## Cmcm CaPtO3(010) on F-43m ZnSe(110)
ML-r2SCAN+rVV10 with HSE06 band edges results
ΔE$_v$ (CaPtO$_3$ relative to ZnSe): -0.09 eV

## non-crystalline In$_{0.87}$Hf$_{0.09}$W$_{0.04}$O$_{1.6}$
ML-r2SCAN results
remark: a learned potential made the glass
total dielectric constant (electronic + ionic): 17.3

## MgBe2(PO4)2 [C2/m]
ML-r2SCAN results
hole effective mass: 3.7 m0

## BeIn$_4$As$_4$S [R3m, no. 160], point defect Be$_{\mathrm{In}}$, in the growth regime where the defect forms most readily
ML-r2SCAN+rVV10 with HSE06 band edges results
remark: further charges may be stable
formation energy (E$_F$ = E$_g$/2): 0.34 eV